Estimated by a model fitted to DFT

crystal & theory & remark & work of separation [J/m²] \\
\hline
Hf2S(10-12) (P6_3/mmc)/HoN(100) (Fm-3m) & surrogate r2SCAN+rVV10 & this method failed a lab check: work of separation & 2.74 \\
Cmcm CaSO4(001) on P42/mnm NiF2(100) & surrogate r2SCAN+rVV10 & - & 0.61 \\
AlTi4N3(0001) (P6_3/mmc)/NiSb2(110) (Pnnm) & surrogate r2SCAN+rVV10 & - & 3.95 \\
CoSi(110) (P2_13)/PtO2(100) (Pnnm) & surrogate r2SCAN+rVV10 & this method failed a lab check: work of separation & 3.9 \\
NbB2(11-20) (P6/mmm)/AlInN2(110) (Pmc2_1) [wurtzite (10-10)] & surrogate r2SCAN+rVV10 & this method failed a lab check: work of separation & 2.82 \\
TiAlN2(001) (P4/mmm) [rock salt (100)]/AuSn(10-10) (P6_3/mmc) & surrogate r2SCAN+rVV10 & - & 1.5 \\
LaGaO3(001) (Pnma)/NdRhO3(100) (Pnma) & surrogate r2SCAN+rVV10 & - & 3.06 \\
Cu3Ge(100) (Pmmn)/TbTe(100) (Fm-3m) & surrogate r2SCAN+rVV10 & - & 1.28 \\
Ti3AlC2(0001) (P6_3/mmc)/BiVO4(010) (C2/c) & surrogate r2SCAN+rVV10 & this method failed a lab check: work of separation & 3.52 \\
CsGeI3(11-20) (R3m)/ZrO2(110) (Fm-3m) & surrogate r2SCAN+rVV10 & - & 0.49 \\
Ti3AlC(110) (Pm-3m)/Al(100) (Fm-3m) & surrogate r2SCAN+rVV10 & - & 3.9 \\
Zr5Al3C(10-10) (P6_3/mcm)/Ti3AlN(110) (Pm-3m) & surrogate r2SCAN+rVV10 & - & 3.58 \\
ScGe2(001) (Cmcm)/Ta2C(10-10) (P-3m1) & surrogate r2SCAN+rVV10 & - & 3.99 \\
Pnma LaFeO3(100) on P-4m2 Si3Ge(110) [diamond structure (100)] & surrogate r2SCAN+rVV10 & - & 1.69 \\
V2C(110) (Pbcn)/W(110) (Pm-3n) & surrogate r2SCAN+rVV10 & - & 6.91 \\
Zn(0001)/Al2O3(11−20) (corundum type) interface & surrogate r2SCAN+rVV10 & this method failed a lab check: a work of adhesion's change between two substrates & 0.67 \\
P4/nmm LaSF(001) on I4/mmm Ba4Sb2O(001) & surrogate r2SCAN+rVV10 & - & 0.4 \\
TaB2(10-12) (P6/mmm)/MoP(10-10) (P-6m2) & surrogate r2SCAN+rVV10 & - & 3.49 \\
Fe3C(010) (Pnma)/MgGeN2(100) (Pna2_1) & surrogate r2SCAN+rVV10 & this method failed a lab check: work of separation & 2.71 \\
Fm-3m Au(111) on Pnma Cd2GeAs4(001) & surrogate r2SCAN+rVV10 & this method failed a lab check: work of separation & 1.2 \\
P63/mmc PdTe(10-10) on P-3m1 CaMg2N2(10-11) & surrogate r2SCAN+rVV10 & this method failed a lab check: work of separation & 0.72 \\
AlInP2(112) (P-4m2) [zincblende (110)]/SrF2(110) (Fm-3m) & surrogate r2SCAN+rVV10 & - & 1.03 \\
Zr(10-10) (P6_3/mmc)/Lu(0001) (P6_3/mmc) & surrogate r2SCAN+rVV10 & - & 3.06 \\
InTe(110) (Fm-3m)/Ca3SnO(110) (Pm-3m) & surrogate r2SCAN+rVV10 & this method failed a lab check: work of separation & 1.22 \\